Estimated by a model fitted to DFT

* α-Ti₃AlC₂ (0001)/rhombohedral CdCl₂ (0001): surrogate r2SCAN+rVV10 (remark: this method failed a lab check: work of separation) ideal work of separation (W_sep) 2.09 J/m²
* cubic YSe (100)/tetragonal TaMoN (001): surrogate r2SCAN+rVV10 ideal work of separation (W_sep) 1.08 J/m²
* C2/m Ni3Sn4(20-1) on Fm-3m Ir(111): surrogate r2SCAN+rVV10 ideal work of separation (W_sep) 3.55 J/m²
* cubic LaTe (100)/cubic SrTl (100): surrogate r2SCAN+rVV10 ideal work of separation (W_sep) 0.99 J/m²
* B2 VTc (100)/hexagonal YB₂ (101̄1): surrogate r2SCAN+rVV10 ideal work of separation (W_sep) 4.39 J/m²
* orthorhombic AlTaO₄ (010)/orthorhombic Ca₂Si (100): surrogate r2SCAN+rVV10 ideal work of separation (W_sep) 1.35 J/m²
* tetragonal TaP (103)/phase III KNO₃ (112̄0): surrogate r2SCAN+rVV10 (remark: this method failed a lab check: work of separation) ideal work of separation (W_sep) 0.63 J/m²
* orthorhombic Ni₂Ge (100)/MAX-phase Ti₂GaN (0001): surrogate r2SCAN+rVV10 ideal work of separation (W_sep) 4.33 J/m²
* cubic Sc₃InN (111)/hexagonal Hf (0001): surrogate r2SCAN+rVV10 ideal work of separation (W_sep) 4.13 J/m²
* orthorhombic BaAg₂ (011)/tetragonal FeGa₃ (001): surrogate r2SCAN+rVV10 (remark: this method failed a lab check: work of separation) ideal work of separation (W_sep) 1.58 J/m²
* delafossite CuCrO₂ (11̄02)/rhombohedral TlBiS₂ (0001): surrogate r2SCAN+rVV10 ideal work of separation (W_sep) 0.4 J/m²
* Cu (111) bonded to TiAl-terminated Ti₃AlC (001) (antiperovskite structure): surrogate r2SCAN+rVV10 (remark: this method has passed no lab check, and failed one on pairs that react) separation work 3.07 J/m²
* Sr(111) on B-ended ZrB2(0001) (aluminium diboride structure): surrogate r2SCAN+rVV10 (remark: this method has passed no lab check, and failed one on pairs that react) separation work 3.25 J/m²
* Rh (111) bonded to PdSi (011) (MnP structure): surrogate r2SCAN+rVV10 (remark: this method has passed no lab check, and failed one on pairs that react) separation work 3.92 J/m²
* α-Pt₂Si (101)/CsCl-type NdCd (111): surrogate r2SCAN+rVV10 ideal work of separation (W_sep) 3.04 J/m²
* Pbcn W2C(111) on P63/mmc Ti(0001): surrogate r2SCAN+rVV10 ideal work of separation (W_sep) 5.33 J/m²